Surrogate-model predictions for possibly hypothetical materials (not calculations).

glassy Nb-Ge-Si-O (cation ratio Nb:Ge:Si = 37:36:27) by ML-r2SCAN+rVV10 (remark: a learned potential made the glass) -> E-modulus 54 GPa
melt-quenched amorphous nickel-boron-phosphorus (63 at.% Ni, 8 at.% B and 29 at.% P) by ML-r2SCAN meta-GGA (remark: a learned potential made the glass; the modulus is about 15% above a fully relaxed glass's) -> E-modulus 127 GPa
amorphous N61Sb17Nb12Ga10 oxide by ML-r2SCAN+rVV10 (remark: a learned potential made the glass) -> E-modulus 46 GPa
glassy calcium-antimony-tellurium (19 at.% Ca, 49 at.% Sb and 32 at.% Te) by ML-r2SCAN+rVV10 (remark: a learned potential made the glass) -> E-modulus 29 GPa
amorphous Sn52Ga36Ge12 oxide by ML-r2SCAN+rVV10 (remark: a learned potential made the glass) -> E-modulus 123 GPa
glassy Ti-Zr-Si-Ta-O (cation ratio Ti:Zr:Si:Ta = 52:18:16:14) by ML-r2SCAN+rVV10 (remark: a learned potential made the glass) -> E-modulus 107 GPa
amorphous Zr97Al3 oxynitride with 33% N by ML-r2SCAN+rVV10 (remark: a learned potential made the glass) -> E-modulus 150 GPa
glassy Hf-Ti-Si-La-O (cation ratio Hf:Ti:Si:La = 57:18:14:11) by ML-r2SCAN+rVV10 (remark: a learned potential made the glass) -> E-modulus 120 GPa
melt-quenched amorphous Al3Y2 by ML-r2SCAN meta-GGA (remark: a learned potential made the glass; the modulus is about 15% above a fully relaxed glass's) -> E-modulus 76 GPa
amorphous Hf61Ti33Nb6 oxide by ML-r2SCAN+rVV10 (remark: a learned potential made the glass) -> E-modulus 138 GPa
glassy silver-germanium-silicon-sulfur (45 at.% Ag, 6 at.% Ge, 25 at.% Si and 24 at.% S) by ML-r2SCAN+rVV10 (remark: a learned potential made the glass) -> E-modulus 53 GPa
melt-quenched amorphous copper-tantalum-zirconium-boron (50 at.% Cu, 19 at.% Ta, 18 at.% Zr and 13 at.% B) by ML-r2SCAN meta-GGA (remark: a learned potential made the glass; the modulus is about 15% above a fully relaxed glass's) -> E-modulus 116 GPa
glassy Si-doped Nb2O5 (19 cation % Si) by ML-r2SCAN+rVV10 (remark: a learned potential made the glass) -> E-modulus 62 GPa
amorphous Zn63Sn15W11Si11 oxide by ML-r2SCAN+rVV10 (remark: a learned potential made the glass) -> E-modulus 89 GPa
amorphous Ga47Zn38Sn15 oxide by ML-r2SCAN+rVV10 (remark: a learned potential made the glass) -> E-modulus 109 GPa
amorphous As38S44Se18 by ML-r2SCAN+rVV10 (remark: a learned potential made the glass) -> E-modulus 14 GPa